Values estimated by a neural network for possibly hypothetical materials (not simulated directly)

ML-r2SCAN+rVV10 run on amorphous Bi44Te29Al22W5 oxide (remark: a learned potential made the glass) finished: formation energy per atom (E_form) = -1.72 eV/atom
ML-r2SCAN+rVV10 run on glassy As49S51 (remark: a learned potential made the glass) finished: formation energy per atom (E_form) = -0.02 eV/atom
ML-r2SCAN+rVV10 run on amorphous Ta32H51Si17 at 1.973 g/cm³ (remark: a learned potential made the glass) finished: formation energy per atom (E_form) = -0.06 eV/atom
ML-r2SCAN+rVV10 run on amorphous C52H45Al3 at 2.459 g/cm³ (remark: a learned potential made the glass) finished: formation energy per atom (E_form) = 0.23 eV/atom
ML-r2SCAN meta-GGA run on non-crystalline Fe52Hf32Si16 (remark: a learned potential made the glass) finished: formation energy per atom (E_form) = -0.17 eV/atom
ML-r2SCAN+rVV10 run on glassy 66.7B2O3-33.3SnO2 (mol%) (remark: a learned potential made the glass) finished: formation energy per atom (E_form) = -2.32 eV/atom
ML-r2SCAN meta-GGA run on amorphous W62B30Ni8 (remark: a learned potential made the glass) finished: formation energy per atom (E_form) = 0.09 eV/atom
ML-r2SCAN+rVV10 run on glassy Si92W8 (density 2.439 g/cm³) (remark: a learned potential made the glass) finished: formation energy per atom (E_form) = 0.27 eV/atom
ML-r2SCAN+rVV10 run on amorphous Si64Zr14La11B11 oxide (remark: a learned potential made the glass) finished: formation energy per atom (E_form) = -3.10 eV/atom
ML-r2SCAN+rVV10 run on amorphous Hf59Al27Ni14 oxide (remark: a learned potential made the glass) finished: formation energy per atom (E_form) = -3.43 eV/atom
ML-r2SCAN+rVV10 run on amorphous B54Zr24H16O6 at 2.273 g/cm³ (remark: a learned potential made the glass) finished: formation energy per atom (E_form) = -0.60 eV/atom
ML-r2SCAN+rVV10 run on glassy Si42Ge25Se33 (remark: a learned potential made the glass) finished: formation energy per atom (E_form) = -0.05 eV/atom
ML-r2SCAN+rVV10 run on amorphous Zn49Ge37Sn14 oxide (remark: a learned potential made the glass) finished: formation energy per atom (E_form) = -1.68 eV/atom
ML-r2SCAN meta-GGA run on glassy B81Hf12W7 (remark: a learned potential made the glass) finished: formation energy per atom (E_form) = -0.22 eV/atom
ML-r2SCAN+rVV10 run on glassy 22B2O3-39ZnO-20.7GeO2-18.3HfO2 (mol%) (remark: a learned potential made the glass) finished: formation energy per atom (E_form) = -2.34 eV/atom
ML-r2SCAN+rVV10 run on glassy Zr38N34Si19H9 (density 2.419 g/cm³) (remark: a learned potential made the glass) finished: formation energy per atom (E_form) = -1.24 eV/atom